# Surrogate-model predictions for real and hypothetical materials

## ordered Lu2SnTe0.5Se0.5 (P4/mmm)
ML-HSE06 results
predicted band-gap energy: 0.0 eV

## Au (110)/single-layer BiOCl
ML-r2SCAN+rVV10 with HSE06 band edges results
remark: this method failed a lab check
barrier height Φ_Bn: -0.1 eV